# Values estimated by a neural network for possibly hypothetical materials

P-43m Cu3NbS4(100) on Pm-3m SrTiO3(100) by ML-r2SCAN+rVV10 (remark: this method failed a lab check) -> W_sep 1.0 J m-2
Ag2Ti3Na4Cs6Te12 (C222, #21), interstitial H atom by an ML model of the study of a defect (r2SCAN+rVV10, against HSE06's band edges) (remark: further charges may be stable) -> defect formation energy E_f (E_F at midgap, most favorable chemical potentials) 1.6 eV